These calculated values have been blurred a little, so none is exact

Compound & Space group & Case & Method & Energy barrier for three-dimensional migration [eV] \\
\hline
Sc2O3 & Ia-3 & C migration by the vacancy mechanism, bixbyite, on O's site, paired with a vacancy of O, charge 0 & approximate r2SCAN & 2.55 \\
AlAs & F-43m & Au migration by the interstitial mechanism, zinc-blende, charge -1 & approximate HSE06 & 0.52 \\